Estimates for ideal, clean interfaces

formula	method	remark	work of separation [J m⁻²]
Fm-3m ScSe(100) on P6/mmm VB2(10-12)	estimated r2SCAN+rVV10	-	2.21
C2/m CuAl(11-2) on P213 CoSi(100)	estimated r2SCAN+rVV10	-	2.81
Ta(110) on NbB(010) (CrB structure)	estimated r2SCAN+rVV10	this method has passed no lab check, and failed one on pairs that react	4.76
Im-3m W(111) on P-3m1 SrMg2As2(0001)	estimated r2SCAN+rVV10	this method failed a lab check: work of separation	2.87